# Machine-learning estimates for materials that may not exist (not calculations)

* C9H14Rh2 [P21]: ML-r2SCAN+rVV10 hole mass 7 m_e
* CoH4C6O3 [P-1]: ML-r2SCAN+rVV10 hole mass 16 m_e